formula  functional  remark  electron barrier from the first layer into the second [eV]
In$_{0.5625}$Al$_{0.4375}$As$_{0.3125}$Sb$_{0.6875}$/In$_{0.5625}$Ga$_{0.4375}$P$_{0.5625}$Sb$_{0.4375}$ heterojunction, coherently strained to (001)-oriented InAs  ML-HSE06 + spin-orbit coupling  this method failed a lab check  -0.36
In$_{0.0625}$Ga$_{0.9375}$As/In$_{0.8125}$Ga$_{0.1875}$As heterojunction, coherently strained to (001)-oriented GaAs  ML-HSE06 + spin-orbit coupling  this method failed a lab check  -0.47
MgS$_{0.5625}$Se$_{0.4375}$/In$_{0.1875}$Al$_{0.8125}$P heterojunction, coherently strained to (110)-oriented GaAs  ML-HSE06 + spin-orbit coupling  this method failed a lab check  -0.36
Si$_{0.84375}$Ge$_{0.0625}$Sn$_{0.09375}$/Si$_{0.59375}$Ge$_{0.40625}$ heterojunction, coherently strained to (001)-oriented Si$_{0.4375}$Ge$_{0.5625}$  ML-HSE06 + spin-orbit coupling  this method failed a lab check  0.09
Ge$_{0.9375}$Sn$_{0.0625}$/Si$_{0.875}$Ge$_{0.125}$ heterojunction, coherently strained to (110)-oriented Ge  ML-HSE06 + spin-orbit coupling  this method failed a lab check  -0.31
In$_{0.75}$Al$_{0.25}$P/zinc selenide heterojunction, coherently strained to (110)-oriented InP  ML-HSE06 + spin-orbit coupling  this method failed a lab check  -0.16
Al$_{0.0625}$Ga$_{0.9375}$P/In$_{0.625}$Ga$_{0.375}$As$_{0.5}$Sb$_{0.5}$ heterojunction, coherently strained to (001)-oriented In$_{0.75}$Al$_{0.25}$As  ML-HSE06 + spin-orbit coupling  this method failed a lab check  -0.03
In0.6875Al0.1875Ga0.125As/Cd0.375Mg0.625Se on Zn0.125Cd0.875Se(001)  ML-HSE06 + spin-orbit coupling  this method failed a lab check  0.57